Properties predicted by machine learning for materials that may not exist (not simulated directly):

With ML-r²SCAN, we obtain for K2Ba4CuAg3Pt (No. 38) an average interband contribution to Im(ε) in the 800–2500 nm range of 24.1.
With ML-r²SCAN, we obtain for La2Y3In8Sn21Ir6 (No. 146) an average interband contribution to Im(ε) in the 800–2500 nm range of 42.3.
With ML-r²SCAN, we obtain for Ca3Ga4Mg2 (No. 12) an average interband contribution to Im(ε) in the 800–2500 nm range of 25.7.
Calculations on Ca3NiAg (No. 11) with ML-r²SCAN yield an average interband contribution to Im(ε) in the 800–2500 nm range of 33.0.
Calculations on Sr2MgCu3As4 (No. 115) with ML-r²SCAN yield an average interband contribution to Im(ε) in the 800–2500 nm range of 4.8.
With ML-r²SCAN, we obtain for SrCu5P2 (P21/m) an average interband contribution to Im(ε) in the 800–2500 nm range of 15.0.
With ML-r²SCAN, we obtain for V3Cu4Ag5Rh6Au (No. 10) an average interband contribution to Im(ε) in the 800–2500 nm range of 59.6.
With ML-r²SCAN, we obtain for Hf2AlZn3Sn3Au3 (No. 123) an average interband contribution to Im(ε) in the 800–2500 nm range of 44.7.
Calculations on Al5TiAu4 (No. 123) with ML-r²SCAN yield an average interband contribution to Im(ε) in the 800–2500 nm range of 45.5.
With ML-r²SCAN, we obtain for ScZr2N3 (No. 139) an average interband contribution to Im(ε) in the 800–2500 nm range of 9.6.
With ML-r²SCAN, we obtain for Rh2In9 (No. 9) an average interband contribution to Im(ε) in the 800–2500 nm range of 58.0.
Calculations on Mg2IrGe2 (No. 127) with ML-r²SCAN yield an average interband contribution to Im(ε) in the 800–2500 nm range of 8.4.
With ML-r²SCAN, we obtain for LuScAs2 (No. 141) an average interband contribution to Im(ε) in the 800–2500 nm range of 7.8.
Calculations on Al2Fe2AgMo (No. 44) with ML-r²SCAN yield an average interband contribution to Im(ε) in the 800–2500 nm range of 37.7.
Calculations on La8MgZr2 (No. 71) with ML-r²SCAN yield an average interband contribution to Im(ε) in the 800–2500 nm range of 61.5.
Calculations on Rh3Pt2Zn4 (P-3m1) with ML-r²SCAN yield an average interband contribution to Im(ε) in the 800–2500 nm range of 33.5.
Calculations on ZrRu2 (P63/mmc) with ML-r²SCAN yield an average interband contribution to Im(ε) in the 800–2500 nm range of 67.1.
With ML-r²SCAN, we obtain for PdRhO3 (No. 65) an average interband contribution to Im(ε) in the 800–2500 nm range of 11.3.
Calculations on Au4WIn (F-43m) with ML-r²SCAN yield an average interband contribution to Im(ε) in the 800–2500 nm range of 41.3.
Calculations on ZrTa2C3 (Immm) with ML-r²SCAN yield an average interband contribution to Im(ε) in the 800–2500 nm range of 15.8.
With ML-r²SCAN, we obtain for Y3AlIn2 (No. 164) an average interband contribution to Im(ε) in the 800–2500 nm range of 26.4.
Calculations on Ir2RhIn (P4/mmm) with ML-r²SCAN yield an average interband contribution to Im(ε) in the 800–2500 nm range of 57.0.
With ML-r²SCAN, we obtain for LaMo2Sb2 (No. 12) an average interband contribution to Im(ε) in the 800–2500 nm range of 19.4.
With ML-r²SCAN, we obtain for Sc2WRe3 (No. 3) an average interband contribution to Im(ε) in the 800–2500 nm range of 47.2.
Calculations on Ir4Nb3Pd (No. 123) with ML-r²SCAN yield an average interband contribution to Im(ε) in the 800–2500 nm range of 43.3.
With ML-r²SCAN, we obtain for ZrScIn2 (No. 225) an average interband contribution to Im(ε) in the 800–2500 nm range of 23.7.
Calculations on SrDyCuGa (Amm2) with ML-r²SCAN yield an average interband contribution to Im(ε) in the 800–2500 nm range of 33.4.
Calculations on SrScTe3 (No. 62) with ML-r²SCAN yield an average interband contribution to Im(ε) in the 800–2500 nm range of 6.2.
With ML-r²SCAN, we obtain for MgRh2B (Pmma) an average interband contribution to Im(ε) in the 800–2500 nm range of 22.7.
With ML-r²SCAN, we obtain for Mg2AlBi (No. 123) an average interband contribution to Im(ε) in the 800–2500 nm range of 25.9.
Calculations on Y3Si2Ni12Pd2 (No. 6) with ML-r²SCAN yield an average interband contribution to Im(ε) in the 800–2500 nm range of 50.5.
With ML-r²SCAN, we obtain for Zr3RhIr2Ti3 (No. 189) an average interband contribution to Im(ε) in the 800–2500 nm range of 41.7.